Please note that all values here are machine-learned estimates of the indicated method's results, not actual calculations or measurements. Some random noise has been added.

For the W_Zr-Pd_i complex in HfZrO4 (Pc, no. 7, ordered alloy structure), the pair binding energy (positive = bound) for neutral pair from neutral constituents at the ML-HSE06 level of theory is 4.3 eV.
For reference, the ML-HSE06 binding energy (positive if they attract) (between neutral defects) for the Ru-Cu pair ($\mathrm{Ru_{Al}}$–$\mathrm{Cu_{i}}$) in corundum (Al$_{2}$O$_{3}$) is about 1.8 eV.
The association energy (neutral defects, positive if bound) for a Ru_Cd-Co_Cd pair in zinc-blende CdTe (F-43m), according to ML-HSE06, is 0.88 eV.
The ML-HSE06 functional places the E_bind for neutral pair from neutral constituents (positive = bound) for a Pd_Si-Pd_Si pair in zircon (ZrSiO4) at about 1.2 eV.
Note that the ML-HSE06 E_bind for neutral pair from neutral constituents (isolated defects minus complex) for Al on Ga's site next to Cd on Ga's site in β-Ga2O3 (C2/m) is 0.3 eV.
